ZnS (001) with a V3Ge overlayer by ML-r2SCAN with HSE06 band edges (remark: this method failed a lab check) -> Schottky barrier to the conduction band 1.28 eV